Surrogate-model predictions for known or invented materials (not calculations).

With ML-HSE06 with spin-orbit coupling, we obtain for Sn3Mg2Ge5As10 (C2) a predicted energy band gap of 0.6 eV.
Calculations on Al16N8I13Br11 (P1) with ML-HSE06 yield a predicted energy band gap of 3.3 eV.